Compound & Symmetry & Case & Theory & Result \\
\hline
tetragonal CuIn3As2O2(001) & P-4m2 & - & ML-RPBE & energy of adsorption of CO (GGA-RPBE) -0.41 eV \\
wurtzstannite CZTS(010) & - & - & an ML model of the study of adsorption in HSE06+D4 (starting from r²SCAN's structures) & ΔE_H* (HSE06+D4) 0.93 eV \\
cubic Zr3Os4Zn(321) & Im-3m & - & ML-RPBE & RPBE-calculated hydrogen adsorption energy ΔE_H* -0.97 eV \\
cubic Ti4GaSi3(100) & Pm-3m & - & an ML model of the study of adsorption in HSE06+D4 (starting from r²SCAN's structures) & HSE06-D4 adsorption energy of CO -2.02 eV \\
cubic LiScNiGa(100) & F-43m & - & ML-RPBE & RPBE-calculated sulfur adsorption energy ΔE_S* -3.06 eV \\
monoclinic Al4Hg3Te9(021) & Cm & - & an ML model of the study of adsorption in HSE06 (starting from r²SCAN+rVV10's structures) & E_ads of CO (HSE06) -0.44 eV \\
SmCo2B2 & I4/mmm & (001) surface & an ML model of the study of adsorption in HSE06 (starting from r²SCAN's structures) & F adsorption energy (HSE06) -2.76 eV \\
Ca4Mn2Ir3Rh3 & R3m & (11-20) surface & an ML model of the study of adsorption in HSE06 (starting from r²SCAN's structures) & E_ads of CO (HSE06) -2.72 eV \\
tetragonal Zn2HgF6(110) & P4_2/mnm & - & ML-r2SCAN & E_ads of N2 (r2SCAN) 3.39 eV \\
monoclinic Ag2Au4Zn5(101) & P2/m & - & ML-r2SCAN & meta-GGA (r2SCAN) adsorption energy for *S -0.98 eV \\
trigonal GeSi5C6(01-14) & P3m1 & - & an ML model of the study of adsorption in HSE06 (starting from r²SCAN+rVV10's structures) & E_ads of CO (HSE06) -1.58 eV \\
cubic TiMnFe4(110) & F-43m & - & ML-RPBE & energy of adsorption of CH3 (GGA-RPBE) 0.27 eV \\
orthorhombic Be6PGe(001) & Pmm2 & - & ML-RPBE & energy of adsorption of CO (GGA-RPBE) -0.91 eV \\
rhombohedral Ga2Hf5P3(01-12) & R-3m & - & ML-r2SCAN & meta-GGA (r2SCAN) adsorption energy for *N -1.68 eV \\
orthorhombic La3BiS6(110) & Cmc2_1 & - & an ML model of the study of adsorption in HSE06 (starting from r²SCAN+rVV10's structures) & E_ads of CO (HSE06) -0.29 eV \\
tetragonal Fe3TiC4(111) & I4/mmm & - & an ML model of the study of adsorption in HSE06+D4 (starting from r²SCAN's structures) & ΔE_S* (HSE06+D4) -1.62 eV \\